ML-r²SCAN+rVV10 gives Eu2HfCu2TeI8 (C2/m) a hole mass of 16.0 m_e.
ML-DFT (r2SCAN) gives a dilute La solute in Pd (Fm-3m) a heat of solution from its element of -2.61 eV.
ML-DFT (r2SCAN) gives Zr2PdPt3Sn4 (P-4m2) a shear modulus of 26.9 GPa.
ML-r²SCAN+rVV10 predicts that the Hf3SnC2 (10-10) surface (P63/mmc) has a work function of 3.69 eV.
ML-DFT (r2SCAN) predicts that Sr4RhGa2Zn (R-3m) has a shear modulus of 16.9 GPa.
ML-r²SCAN+rVV10 gives a-W34Sb26Se40 (at.%) (remark: a learned potential made the glass) a formation energy of -0.16 eV/atom.
ML-hybrid DFT (HSE06) predicts that TiGe2Pt2PbO12 (P-1) has an estimated band gap of 1.90 eV.
ML-HSE06 + spin-orbit coupling predicts that GaAs/Al0.75Ga0.25As on AlAs(001) (remark: this method failed a lab check) has an electron barrier from the first layer into the second of 0.25 eV.
ML-DFT (r2SCAN) predicts that AlMg on amorphous ZrO2 (remark: a learned potential made the glass) has a unrelaxed work of separation of 2.01 J/m².
ML-r²SCAN+U predicts that Ni3GeO5 (I-4m2) has an estimated band gap of 2.18 eV.
ML-r²SCAN+rVV10 predicts that amorphous Ge7In93 (remark: a learned potential made the glass) has a Young's modulus of 39.0 GPa.
ML-DFT (r2SCAN) predicts that TiGe2/BP(110) has an interface energy of 1.49 J/m².
ML-r²SCAN+rVV10 with HSE06 band edges gives 1L-GeS contacted by Rh(111) (remark: this method failed a lab check) an electron barrier of 0.89 eV.
ML-r²SCAN+rVV10 predicts that a-Si50C31B19 (density 2.551 g/cm³) (remark: a learned potential made the glass) has a Young's modulus of 199 GPa.
ML-DFT (r2SCAN) predicts that Sc4MnAlZnIr (P3) has a plasma frequency of 2.09 eV.
ML-r²SCAN+rVV10 gives InNbTe (R-3m) a bulk modulus of 48.5 GPa.